None of the values below was calculated or measured; each is a machine-learned estimate of what the named method would yield. Some random noise has been added.

The ML-HSE06 number for the binding energy (positive if they attract) (between neutral defects) of a defect pair of Si-site Ag and Ge-site Al in zinc-blende Si0.5Ge0.5 (compositionally ordered alloy) is 0.5 eV.
Here the energy of segregation (dopant at the optimal interface site minus dopant in the semiconductor) for one C atom in an interstitial position at the buried interface of Pb-covered Si (100) (remark: an idealized interface) is given by ML-r2SCAN as -1.7 eV.
[ML-r²SCAN+rVV10] The relaxed separation work (lower of the values for leaving the impurity on the film or on the substrate) for the interface between Al3Sc (111) and NbB (010) (CrB type) containing 8.0e14 Mg atoms per square centimetre (remark: this method has passed no lab check, and failed one on pairs that react) is about 2.0 J/m2.
In this work, the E_b for neutral defects (> 0 is attractive) for a gold–sulfur defect pair (Au(Ge)–S(Ge)) in diamond-cubic germanium at the ML-HSE06 level is about 1.8 eV.
Checked the ML-r2SCAN interface segregation energy for a single Sc interstitial at the buried interface of CuAl2-covered Si (100) (remark: an idealized interface) and got about -2.2 eV.
For reference, the ML-HSE06 attachment energy (one extra neutral interstitial joining a neutral cluster, positive if bound) for the O_i defect bound to a vacancy decorated with two Bi on adjacent substitutional sites in α-Ge is 1.90 eV.
